| compound | space group | system | method | remark | result |
|---|---|---|---|---|---|
| In0.4375Al0.5625As/ZnS0.625Se0.25Te0.125 on InAs0.8125P0.1875(110) | - | - | ML-HSE06 with spin–orbit coupling | - | predicted first layer's gap 1.1 eV |
| BaSr(CS3)2 | C2/c | at 300 K | ML-r2SCAN | - | four phonon percent of heat carrying phonons scattering 23 |
| orthorhombic Fe<sub>2</sub>NiPd<sub>3</sub> | Cmmm | - | ML-r2SCAN | - | log moment slope with log volume 0.3 |
| orthorhombic ordered Sr<sub>0.75</sub>Ca<sub>0.25</sub>Se | Cmmm | As incorporated on the Se sublattice | ML-r2SCAN+rVV10, against HSE06's band edges | - | defect's deepest level, from the nearer band edge 1.2 eV |
| monoclinic Cl<sub>2</sub>F<sub>2</sub>K<sub>2</sub>Mn | C2/m | - | ML-r2SCAN+U shifted to the HSE06 gap | - | onset of direct absorption at 1 per μm 6.1 eV |
| orthorhombic Bi<sub>2</sub>LaSb<sub>2</sub> | Cmcm | - | ML-r2SCAN+rVV10 | - | absorption of a small sphere in water (700 to 1350 nm) 3.8 μm²/μm³ |
| tetragonal BrClF<sub>2</sub>InRb | P4/mmm | - | ML-r2SCAN | - | electron mass (in the ab plane) 0.5 m_e |
| orthorhombic Ba<sub>3</sub>Cl<sub>2</sub>Cu<sub>3</sub>F<sub>10</sub> | Fmm2 | - | ML-r2SCAN+U | - | distance to the next valence band of its spin 0.01 eV |
| Ba2Ni(BO3)2 | C2/m | O vacancy, in the growth that favours it most | ML-r2SCAN with HSE06 band edges | further charges may be stable | formation energy with Fermi level at valence band top (charge +1) -0.6 eV |
| orthorhombic Hf<sub>6</sub>Sn<sub>5</sub>Zn | Cmmm | - | ML-r2SCAN | - | unscreened plasma energy of free electrons 4.5 eV |
| orthorhombic HgSSc<sub>2</sub> | Pnma | - | ML-r2SCAN | - | Young's modulus 108 GPa |
| orthorhombic Fe<sub>2</sub>NdP<sub>4</sub>Y | Pmm2 | - | ML-r2SCAN | - | cohesive energy 4.9 eV/atom |
| orthorhombic Cu<sub>5</sub>O<sub>13</sub>Si<sub>3</sub>Sr<sub>2</sub> | Fmm2 | - | ML-r2SCAN+U | - | lead of parallel spins over the best other order -12 meV per magnetic atom |
| monoclinic As<sub>3</sub>CuKPt<sub>8</sub>Y<sub>3</sub> | P2/m | - | ML-r2SCAN | - | permittivity at 633 nm (ε2) 18 |
| monoclinic N<sub>4</sub>Sr<sub>4</sub>Zr | P2<sub>1</sub>/c | - | ML-r2SCAN | - | Poisson ratio 0.31 |
| orthorhombic Cu<sub>6</sub>Ga<sub>6</sub>Sc | Immm | - | ML-r2SCAN | - | interband ε2 (2 eV) 26 |